C28H32Cl2MnN8O2 in P-1 / ML-r²SCAN+rVV10 shifted to the HSE06 gap / predicted optical absorption onset relative to E_g 0.41 eV
Au4O10Pb2 in C2/m, 300 K / ML-r²SCAN+rVV10 / cutoff frequency for 90% of the phonon heat transport 165 cm⁻¹
Mn3Te6Tl2 in C2/m / ML-DFT-r2SCAN / spin polarization ratio at the Fermi level 87 %
NpTm3Zn3 in P63/mmc / ML-DFT-r2SCAN / Im ε_inter at ħω = 1.5 eV 25
C2Hf5 in C2/c / ML-DFT-r2SCAN / localised surface plasmon Q factor (−ε_1/ε_2) for 633 nm light 0.0
Ag2HgSnTe3S in Cm, Li on Hg's site, in the growth that favours it most / ML-r²SCAN+rVV10 with HSE06 band edges (remark: further charges may be stable) / formation energy in the +1 charge state with the Fermi level at the valence band maximum 1.3 eV
Ba2AgAuAs2 in P-6m2 / ML-DFT-r2SCAN / Im ε_inter at ħω = 1 eV 5.2
AsRuS in Pc / ML-vdW-DF-cx / ρ_calc 7.2 g/cm3